Sr3H5At in Cmcm; ML-DFT (r2SCAN); energy spacing of the two uppermost valence bands: 0.521 eV
hexagonal Pd₃Au₃Al₂ in P6̄2m, hexagonal; ML-DFT (r2SCAN); stiffness coefficient c12: 138 GPa
MgAl2O6 in Amm2; ML-r²SCAN+U; ν: 0.322
orthorhombic PdPtGa in Pnma, orthorhombic; ML-DFT (r2SCAN); interband part of Im ε(ω) at a photon energy of 1 eV: 32.9
hexagonal Ce₁₀Sc₇Si₃Sb₄ in P6̄2m, hexagonal; ML-DFT (r2SCAN); interband part of Im ε(ω) at a photon energy of 2 eV: 15.7
Ho2YScO6 in P21/c, at 300 K; ML-DFT (r2SCAN); C_V: 2.56 MJ/(m³ K)
tetragonal PbSe₂ (lead diselenide) in I4/m, tetragonal; ML-DFT (r2SCAN); m*_DOS (electrons): 0.65 m0
Cs3Ag3P2 in R-3m; ML-DFT (r2SCAN); mass density: 5.05 g cm⁻³
YSc7 in Fm-3m; ML-DFT (r2SCAN); interband part of Im ε(ω) at a photon energy of 0.5 eV: 56
tetragonal TcW₄Fe₅ in P4/mmm, tetragonal; ML-DFT (r2SCAN); formation energy with SOC: 0.15 eV atom⁻¹
trigonal Sn₃W₄S₁₁ in P3̄, trigonal; ML-r²SCAN with spin–orbit coupling; spin-splitting energy ΔE (VB): 0.00 meV
monoclinic BiCdB₅O₁₀ in P2₁/c, monoclinic, at 300 K; ML-DFT (r2SCAN); percentage contribution of tunneling to thermal conductivity: 20.5
Hf3ZnC2Bi in R3m; ML-DFT (r2SCAN); mass density: 11.7 g cm⁻³
rhombohedral NaLi₂AcCl₆ in R3, rhombohedral; ML-r²SCAN+rVV10; energy difference between the first and second conduction bands: 0.24 eV
trigonal Ca₉Al₂ZnGa₃Au₆ in P3̄1m, trigonal; ML-DFT (r2SCAN); ε_2 at 633 nm: 15.0
cubic La₁₂Ni₆Ru(1 0 0) surface in Im3̄, cubic; ML-DFT (r2SCAN); half the trace of the surface stress tensor (tensile positive): 0.54 N/m